Calculated results with some random noise added

| crystal | symmetry | system | theory | remark | result |
|---|---|---|---|---|---|
| sapphire (Al₂O₃) | - | Zr at the Al position neighboring La at the Al position | approximate DFT-HSE06 | - | pairing energy (positive = bound) for p-type limit, E_F = E_v -0.04 eV |
| polar orthorhombic HfO₂ | Pca2₁ | Sc at the Hf position neighboring Sc at the Hf position | approximate DFT-HSE06 | - | pairing energy (positive = bound) for (Sc_Hf–Sc_Hf)⁰ formed from Sc_Hf⁰ + Sc_Hf⁰ 1.16 eV |
| HfZrO4 | Pc | Sr on Hf's site next to a vacancy of O, an ordered alloy | approximate DFT-HSE06 | - | pairing energy (positive = bound) for neutral defects 7.02 eV |
| alpha-quartz SiO₂ | P3₂21 | P at the Si position neighboring Ga at the Si position | approximate DFT-HSE06 | the host may rearrange around Ga_Si–P_Si(-2) | pairing energy (positive = bound) for (Ga_Si–P_Si)²⁻ formed from Ga_Si¹⁻ + P_Si¹⁻ -0.37 eV |
| bixbyite In₂O₃ | - | Zn at the In position neighboring Mo at the In position | approximate DFT-HSE06 | - | pairing energy (positive = bound) for neutral defects 2.62 eV |
| Si | - | Te substitutional neighboring a Se substitutional | approximate DFT-HSE06 | - | pairing energy (positive = bound) for (Se_Si–Te_Si)¹⁺ formed from Se_Si⁰ + Te_Si¹⁺ 1.63 eV |
| m-ZrO₂ | - | Sc at the Zr position neighboring N at the O position | approximate DFT-HSE06 | the host may rearrange around N_O(+3) | pairing energy (positive = bound) for (N_O–Sc_Zr)²⁺ formed from N_O³⁺ + Sc_Zr¹⁻ 1.33 eV |
| GaN | - | S at the N position neighboring P at the N position | approximate DFT-HSE06 | - | pairing energy (positive = bound) for (P_N–S_N)¹⁺ formed from P_N⁰ + S_N¹⁺ 0.12 eV |
| beta-Ga₂O₃ | - | Li in an interstitial position neighboring C at the O position | approximate DFT-HSE06 | - | pairing energy (positive = bound) for E_F = E_v + E_g/2 -0.68 eV |
| 4H-SiC | - | antisite Si on the C sublattice neighboring antisite C on the Si sublattice | approximate DFT-HSE06 | - | pairing energy (positive = bound) for (C_Si–Si_C)⁰ formed from C_Si⁰ + Si_C⁰ 2.31 eV |
| wurtzite AlN | P63mc | O on N's site next to Si on Al's site | approximate DFT-HSE06 | - | pairing energy (positive = bound) for (O_N–Si_Al)¹⁻ formed from O_N¹⁻ + Si_Al¹⁺ + e⁻ 1.76 eV |
| zinc-blende GaAs | F-43m | In on Ga's site next to interstitial Li | approximate DFT-HSE06 | - | pairing energy (positive = bound) for p-type limit, E_F = E_v -0.22 eV |
| Ge | - | F in an interstitial position neighboring an Al substitutional | approximate DFT-HSE06 | - | pairing energy (positive = bound) for (Al_Ge–Fᵢ)²⁻ formed from Al_Ge¹⁻ + Fᵢ¹⁻ 0.44 eV |
| cubic Sc₂O₃ | Ia-3 | Zr at the Sc position neighboring Si at the Sc position | approximate DFT-HSE06 | - | pairing energy (positive = bound) for (Si_Sc–Zr_Sc)⁰ formed from Si_Sc¹⁻ + Zr_Sc¹⁺ 0.85 eV |
| InGaZnO₄ | P2/m | O self-interstitial neighboring Al at the Ga position, an ordered alloy | approximate DFT-HSE06 | - | pairing energy (positive = bound) for n-type limit, E_F = E_c -0.09 eV |